These calculated values have been blurred a little, so none is exact

- α-quartz SiO2, one Zr atom in place of a host Si atom as a nearest neighbour of the C_O substitutional defect: approximate HSE06 (remark: C_O–Zr_Si(-2) has rearranged away from the named sites) binding energy of the -2 complex 1.17 eV